Learned estimates of DFT results for materials that may not exist (not simulated directly)

* ZnS(110) [F-43m]/Nd2O3(0001) [P-3m1] stack, lattice match 2: ML-r²SCAN+rVV10 (remark: this method failed a lab check) interface separation energy 0.9 J/m2
* amorphous Si84Hf12B4 oxynitride with 12% N: ML-r²SCAN+rVV10 (remark: a learned potential made the glass) density 3.0 g/cm^3
* Ba3Fe2O5 (space group Immm), at 300 K: ML-r²SCAN lattice thermal conductivity κl in the absence of isotopic disorder 4 W/(m·K)
* Pm-3m PdCu3(100) on P63mc ZnO(0001)B, fit 2: ML-r²SCAN+rVV10 (remark: this method failed a lab check) interface separation energy 2.1 J/m2
* Au9Ag4Ga2Y4La6 (space group Cmmm): ML-r²SCAN plasma frequency ωp 2.9 eV
* crystalline MoHf in contact with a-Al2O3: ML-r²SCAN (remark: a learned potential made the glass; this method failed a lab check) eWF 3.8 eV
* SrCa2Pb4Se7 (space group P1): ML-HSE estimated E_gap 1.9 eV
* Zn3Sn (space group I4/mmm), (1 1 0) face: an ML model of the study of adsorption in HSE06 (starting from r²SCAN's structures) hybrid-DFT (HSE06) adsorption energy for *H 0.2 eV
* InAs0.9375Sb0.0625/In0.625Ga0.375As0.4375Sb0.5625 heterojunction on InP(001): ML-HSE06 with spin–orbit coupling (remark: this method failed a lab check) barrier height for holes going from InAs0.9375Sb0.0625 to In0.625Ga0.375As0.4375Sb0.5625 -0.4 eV
* Fe2ZnS4 (space group Fd-3m): ML-r²SCAN formation enthalpy -0.6 eV atom⁻¹
* In2BaSe4 (space group P4/nbm), (1 1 1) face: ML-r²SCAN surface formation energy 0.4 J/m2
* ZrO2(110) [Fm-3m]/AgI(110) [F-43m] stack, lattice match 3: ML-r²SCAN+rVV10 (remark: this method failed a lab check) interface separation energy 0.5 J/m2
* YSr2AsO6 (space group P2_1/c), (0 1 0) face, from the bulk band edges: ML-r²SCAN ionization potential (IP) 6.5 eV
* Cr3Ta in contact with a-SiO2: ML-r²SCAN (remark: a learned potential made the glass) unrelaxed interfacial separation energy per unit area 2.1 J/m2
* Pd6Si5Bi (space group P-62m), (10-10) face: ML-r²SCAN surface formation energy 0.9 J/m2
* amorphous Sn66B18Ti16 oxide: ML-r²SCAN (remark: a learned potential made the glass) low-frequency dielectric constant 14
* In0.0625Al0.5625Ga0.375N/In0.0625Al0.375Ga0.5625N heterojunction on GaN(0001): ML-HSE06 with spin–orbit coupling (remark: this method failed a lab check) barrier height for electrons going from In0.0625Al0.5625Ga0.375N to In0.0625Al0.375Ga0.5625N -0.2 eV
* LiBSbSe (space group R3m), (0001) face: ML-r²SCAN adsorption energy E_ads of H at the r2SCAN level 0.1 eV
* Sc2WO6 (space group P321), neutral O vacancy, O-rich: ML-r²SCANh energy of formation 5.9 eV
* Zr(0001)/monolayer GaSe contact: ML-r²SCAN+rVV10 unrelaxed separation energy per unit area 4.6 J/m2
* Ag(110) [Fm-3m]/PbS(110) [Fm-3m] Schottky contact: ML-r²SCAN+rVV10 with HSE06 band edges (remark: this method failed a lab check) n-SBH -0.2 eV
* chalcopyrite copper iron sulfide, (1 1 0) face: ML-r²SCAN+rVV10 ionization potential (IP) 5.8 eV
* C15H12F3N3 (space group P-1): ML-r²SCAN+rVV10 electron band mass 4 m₀
* Ag5AcTe4 (space group Immm): ML-HSE estimated E_gap 0.6 eV
* amorphous Si82Al14Ta4 oxide: ML-HSE (remark: a learned potential made the glass) estimated electronic gap counting tail states 5.7 eV
* Li2SnSiTe4 (space group I-42m), (001) surface: ML-r²SCAN ionization potential (IP) 4.7 eV
* amorphous P0.43Mg0.32Al0.25O1.77: ML-r²SCAN (remark: a learned potential made the glass) low-frequency dielectric constant 6.2
* calcium orthoborate (Ca3(BO3)2) (space group P-1), (1 1 0) face: ML-RPBE RPBE-calculated adsorption energy E_ads for CO -0.2 eV
* NbSe2(0001) [P6_3/mmc]/NaInSe2(01-12) [R-3m] stack: ML-r²SCAN+rVV10 (remark: this method failed a lab check) interface separation energy 0.2 J/m2
* SrF2(110) with a CuPd(110) overlayer: ML-r²SCAN+rVV10 with HSE06 band edges n-SBH 4.4 eV
* NbY4Te4I (space group C2/m): ML-r²SCAN modulus of rigidity (G) 26 GPa
* amorphous SiO2/HfO2 with an oxide layer of 50% Ba and 50% Bi: ML-r²SCAN (remark: a learned potential made the glass; this method failed a lab check; the HfO2 is largely crystalline) Vt shift -1.16 V